Estimates, from a fitted model

For each compound: ML-estimated melting point [K]; ML-estimated thermal conductivity [W/mK]; ML-estimated Young's modulus [GPa]
hexagonal In2 Yb1 (P63/mmc, no. 194), 1254 9.2 72
Fe5 Sr1, 1410 13.3 114
Na2La3Al29Sn9, 1004 20.9 74
potassium metathiosilicate, 970 1.25 23.1
Cu5 Sb2, 1042 46.4 104
Na2 O3 Ti1, 1273 2.85 89
N1 Rb1 Se1 Zr1, 1526 2.39 95
monoclinic Al6 H4 Te2 (P21/c, no. 14), 774 6.2 42.8